crystal; space group; functional; spin-splitting parameter α of the conduction band [eV Å]
Rb11Zn3Cd5Sb17; P-1; ML-r²SCAN+SOC; 0.000
Fr2Sb2OF10; I-42m; ML-r²SCAN+SOC; 0.066